Properties predicted by machine learning for real and hypothetical materials (not simulated directly):

Ca2MgS3 [Pnma, orthorhombic], Mg_i diffusion, ion charge: 2, path: the easiest by ML-r2SCAN on a learned potential's paths → diffusion barrier 0.64 eV
VPSe [Immm], Se migration by the vacancy mechanism, path: the easiest by ML-r2SCAN on a learned potential's paths → diffusion barrier 1.35 eV
Ba2IrN [P4/mmm, tetragonal], nitrogen vacancy diffusion, path: the easiest by ML-r2SCAN on a learned potential's paths → diffusion barrier 1.68 eV
GeOSr3 [Pm-3m, cubic], oxygen vacancy diffusion, path: the easiest by ML-r2SCAN+rVV10 on a learned potential's paths → diffusion barrier 3.63 eV
C9CaHf3Nb3 [R-3m, rhombohedral], calcium vacancy diffusion, path: the easiest by ML-r2SCAN on a learned potential's paths → diffusion barrier 1.73 eV
S2Sn [Pca2_1, orthorhombic], sulfur vacancy diffusion, ion charge: -2, path: the easiest by ML-r2SCAN on a learned potential's paths → diffusion barrier 0.80 eV
BaC2 [Cmce, orthorhombic], barium vacancy diffusion, ion charge: 3, path: the easiest by ML-r2SCAN on a learned potential's paths → diffusion barrier 0.79 eV
CMnO3 [R-3, rhombohedral], oxygen vacancy diffusion, ion charge: -2, path: the easiest by ML-HSE06 on a learned potential's paths → diffusion barrier 0.75 eV
GaLaNPd [P-3, trigonal], gallium vacancy diffusion, path: the easiest by ML-r2SCAN on a learned potential's paths → diffusion barrier 1.25 eV
Mn3Sn4Ti9 [P-6, hexagonal], titanium vacancy diffusion, path: the easiest by ML-r2SCAN on a learned potential's paths → diffusion barrier 0.85 eV
AsNiTa4 [I422, tetragonal], arsenic vacancy diffusion, path: the easiest by ML-HSE06 on a learned potential's paths → diffusion barrier 2.08 eV
InO3TaTi2 [P6mm, hexagonal], tantalum vacancy diffusion, path: the easiest by ML-r2SCAN on a learned potential's paths → diffusion barrier 3.03 eV
Ni [P6_3/mmc, hexagonal], nickel vacancy diffusion, path: the easiest by ML-r2SCAN on a learned potential's paths → diffusion barrier 0.94 eV
Al3GaP4 [Cm, monoclinic], phosphorus vacancy diffusion, ion charge: -3, path: the easiest by ML-HSE06 on a learned potential's paths → diffusion barrier 1.94 eV
P2SnZn [I-42d, tetragonal], zinc vacancy diffusion, ion charge: 2, path: the easiest by ML-HSE06 on a learned potential's paths → diffusion barrier 1.79 eV
YTe [Fm-3m], Te migration by the vacancy mechanism, path: the easiest by ML-r2SCAN on a learned potential's paths → diffusion barrier 1.37 eV
Ca2Zr7O16 [R-3], Ca migration by the vacancy mechanism, charge: 2, path: the easiest by ML-r2SCAN on a learned potential's paths → diffusion barrier 1.36 eV
Ba4Cr2S18TaTiV2 [P-1, triclinic], Ba_i diffusion, ion charge: 2, path: the easiest by ML-HSE06 on a learned potential's paths → diffusion barrier 1.01 eV
BeC2 [C2/c, monoclinic], beryllium vacancy diffusion, ion charge: 2, path: the easiest by ML-r2SCAN on a learned potential's paths → diffusion barrier 1.31 eV
MgRh4Te4 [P4_2/nmc, tetragonal], Te_i diffusion, path: the easiest by ML-r2SCAN on a learned potential's paths → diffusion barrier 0.54 eV
LiMg4O12V3 [I-42d, tetragonal], oxygen vacancy diffusion, ion charge: -2, path: the easiest by ML-r2SCAN on a learned potential's paths → diffusion barrier 0.78 eV
La5MgRh2 [I4/mcm, tetragonal], La_i diffusion, path: the easiest by ML-r2SCAN on a learned potential's paths → diffusion barrier 0.19 eV
Bi4V2O11 [P21/c], Bi migration by the vacancy mechanism, charge: 1, path: the easiest by ML-r2SCAN on a learned potential's paths → diffusion barrier 1.66 eV
NTi2Zn MAX phase, Zn_i diffusion, path: the easiest by ML-r2SCAN on a learned potential's paths → diffusion barrier 0.09 eV
Ra2TiO4 [I4/mmm], O migration by the vacancy mechanism, charge: -2, path: the easiest by ML-r2SCAN on a learned potential's paths → diffusion barrier 0.64 eV
Ti [Im-3m], Ti migration by the interstitial mechanism, path: the easiest by ML-r2SCAN on a learned potential's paths → diffusion barrier 0.12 eV
AgMoNaO4 [Pnma, orthorhombic], sodium vacancy diffusion, ion charge: 2, path: the easiest by ML-HSE06 on a learned potential's paths → diffusion barrier 0.56 eV
Cs2PtCl4 [P4/mmm], Cl migration by the vacancy mechanism, charge: -1, path: the easiest by ML-r2SCAN+rVV10 on a learned potential's paths → diffusion barrier 0.52 eV
CaDyN4TaW [Pmma, orthorhombic], nitrogen vacancy diffusion, path: the easiest by ML-r2SCAN on a learned potential's paths → diffusion barrier 2.74 eV
In3GaSb4 [P-43m], In migration by the vacancy mechanism, charge: 3, path: the easiest by ML-HSE06 on a learned potential's paths → diffusion barrier 1.52 eV
PbSn4Se5 [Immm], Pb migration by the vacancy mechanism, charge: 2, path: the easiest by ML-r2SCAN+rVV10 on a learned potential's paths → diffusion barrier 1.30 eV
V2GaSn [P4/mmm], Ga migration by the vacancy mechanism, path: the easiest by ML-r2SCAN on a learned potential's paths → diffusion barrier 0.82 eV